Estimated by a model fitted to DFT

formula	method	remark	work of separation [J/m²]
P63/mmc Pt2Si3(0001) on Cmcm HfTe5(010)	ML-predicted r2SCAN+rVV10	-	0.78
Pm-3m HoHg(100) on Fm-3m SrSe(100)	ML-predicted r2SCAN+rVV10	this method failed a lab check: work of separation	1
P63/mmc VP(10-10) on P-6m2 WN(10-10)	ML-predicted r2SCAN+rVV10	-	1.24
Th3P4-type Th$_3$Sb$_4$ (110) on top of cubic RuSi (110)	ML-predicted r2SCAN+rVV10	-	2.56
cubic Pd$_3$Sn (111) on top of cubic NaBr (100)	ML-predicted r2SCAN+rVV10	this method failed a lab check: work of separation	0.49
rhombohedral Ba$_3$As$_2$O$_8$ (0001) on top of cubic Ba$_2$MgWO$_6$ (111)	ML-predicted r2SCAN+rVV10	-	1.62
P4/mmm BaNb7O9(001) on I-4 Cu2ZnSnSe4(100)	ML-predicted r2SCAN+rVV10	this method failed a lab check: work of separation	1.13
orthorhombic Na$_2$PtO$_2$ (001) on top of monoclinic LaTaO$_4$ (001)	ML-predicted r2SCAN+rVV10	-	1.07